Surrogate-model predictions

## R32 Ni3Se2(10-11) on P63/mmc LiO(10-10)
ML-estimated r²SCAN+rVV10 results
remark: this method failed a lab check: work of separation
ideal work of separation (W_sep): 0.32 J/m^2